Surrogate-model predictions

When Fd-3m ZnCr2O4(100) on Pa-3 PtAs2(100) is calculated with surrogate r2SCAN+rVV10, the work of separation W_sep is 1.81 J/m².
When Im-3m Na(110) on P-4m2 AlInAs2(112) [zincblende (110)] is calculated with surrogate r2SCAN+rVV10 (remark: this method failed a lab check: work of separation), the work of separation W_sep is 1.02 J/m².
We ran surrogate r2SCAN+rVV10 on TiSi2(001) [Fddd] grown on orthorhombic TiSi(001) and found that its work of separation W_sep is 2.78 J/m².
We ran surrogate r2SCAN+rVV10 on monoclinic Al2Ge2O7(11-1) grown on pyroxene-type BiGaO3(100) and found that its work of separation W_sep is 1.25 J/m².
We ran surrogate r2SCAN+rVV10 on Pm-3n Nb3Ge(100) on Cmcm CaTi2O4(001) and found that its work of separation W_sep is 2.25 J/m².
We ran surrogate r2SCAN+rVV10 on cubic SrTl(111) grown on fcc Rh(111) and found that its work of separation W_sep is 2.84 J/m².
We ran surrogate r2SCAN+rVV10 on rhombohedral NiS(02-21) grown on tetragonal Hf2Si(001) and found that its work of separation W_sep is 4.24 J/m².
We ran surrogate r2SCAN+rVV10 on fcc Ni(111) grown on rock-salt HoAs(100) and found that its work of separation W_sep is 2.43 J/m².
We ran surrogate r2SCAN+rVV10 on Pb(111) on SnO2-terminated cubic perovskite-structured BaSnO3(001) (remark: this method failed a lab check: a work of adhesion's change between two substrates) and found that its work of separation W_sep is 0.95 J/m².
We ran surrogate r2SCAN+rVV10 on CoAl(110) on MoO2(100) (tugarinovite structure) (remark: this method has passed no lab check, and failed one on pairs that react) and found that its work of separation W_sep is 2.16 J/m².
When Imm2 Cu2GeTe3(101) on I-4 Ni3P(110) is calculated with surrogate r2SCAN+rVV10, the work of separation W_sep is 1.59 J/m².
When hcp Os(0001) grown on tetragonal Ni2B(101) is calculated with surrogate r2SCAN+rVV10, the work of separation W_sep is 5.2 J/m².
When CsCl-type YbPd(111) grown on cubic LaPd3(100) is calculated with surrogate r2SCAN+rVV10, the work of separation W_sep is 2.98 J/m².
We ran surrogate r2SCAN+rVV10 on δ-Ni2Si(101) grown on cubic BAs(110) (remark: this method failed a lab check: work of separation) and found that its work of separation W_sep is 2.11 J/m².
We ran surrogate r2SCAN+rVV10 on L12 NbRh3(100) grown on scheelite CaWO4(001) (remark: this method failed a lab check: work of separation) and found that its work of separation W_sep is 1.97 J/m².
When L12 ThRh3(100) grown on tetragonal Na2HgO2(001) is calculated with surrogate r2SCAN+rVV10 (remark: this method failed a lab check: work of separation), the work of separation W_sep is 0.99 J/m².
When WC-type MoP(10-11) grown on B27-TiB(101) is calculated with surrogate r2SCAN+rVV10, the work of separation W_sep is 4.16 J/m².
We ran surrogate r2SCAN+rVV10 on P6/mmm YCu5(11-21) on R-3m KSmS2(0001) (remark: this method failed a lab check: work of separation) and found that its work of separation W_sep is 0.37 J/m².
When Cmcm TiSi2(021) on Pm-3m PdCu3(100) is calculated with surrogate r2SCAN+rVV10, the work of separation W_sep is 3.42 J/m².
We ran surrogate r2SCAN+rVV10 on δ-Ni2Si(100) grown on hexagonal Cr2AlC(0001) and found that its work of separation W_sep is 4.59 J/m².
We ran surrogate r2SCAN+rVV10 on cubic YbHg(110) grown on cubic Rb2TeCl6(110) (remark: this method failed a lab check: work of separation) and found that its work of separation W_sep is 1.75 J/m².
We ran surrogate r2SCAN+rVV10 on Ce(111) on ThO2(111) (fluorite structure) (remark: this method failed a lab check: a work of adhesion's change between two substrates) and found that its work of separation W_sep is 1.3 J/m².
When bcc Nb(110) grown on antifluorite K2Te(110) is calculated with surrogate r2SCAN+rVV10 (remark: this method failed a lab check: work of separation), the work of separation W_sep is 0.89 J/m².
We ran surrogate r2SCAN+rVV10 on V(110) on scheelite-structured BaWO4(001) (remark: this method failed a lab check: a work of adhesion's change between two substrates) and found that its work of separation W_sep is 1.71 J/m².